Machine-learning estimates, not calculations

| crystal | symmetry | case | method | result |
|---|---|---|---|---|
| GaSb | F-43m | Br on interstitial sites in charge state +1, zinc-blende | ML-predicted r2SCAN | kinetic barrier to long-range diffusion 1.05 eV |
| Sc2O3 | Ia-3 | interstitial Fe diffusion, bixbyite, charge +1 | ML-r2SCAN | migration barrier 0.98 eV |
| ZnS | - | Ni interstitial in charge state +2, zinc-blende | ML-HSE06 | migration barrier 0.76 eV |
| SiC | F-43m | -1 state of Cl_C + V_C complex, 3C | surrogate r2SCAN | long-range migration barrier 4.12 eV |
| NiSi | Pnma | Co migration by the vacancy mechanism, orthorhombic, on Si's site, paired with a vacancy of Si | ML-r2SCAN | migration barrier 1.78 eV |
| InP | F-43m | interstitial Ge atom in charge state -2, zinc-blende | estimated r2SCAN | migration barrier 1.09 eV |
| NiSi2 | Fm-3m | substitutional Ge on the Ni sublattice diffusing with a Ni vacancy, fluorite-type | ML-estimated r2SCAN | kinetic barrier to long-range diffusion 3.2 eV |
| wurtzite AlN | - | vacancy-assisted Si on N sites (with V_N) with charge 0 | ML-estimated r2SCAN | activation energy for migration 4.98 eV |